Estimates, from a fitted model

Each compound, then its ML-estimated elastic stiffness constant C12 [GPa]
HfCd₃ = 68
Mo₅Sb₂Sn = 130
SmGaO₃ = 129
Co₀.₂₉₆Mn₀.₄₄₄Fe₀.₁₈Mg₀.₀₈Al₂O₄ = 167
HfCuF₆ = 9.1
Dy₂Ti₂Se₇ = 38.9
ZnMg₀.₃₆Ta₀.₆₄O₃ = 128
Na2La2N2O9 = 43.2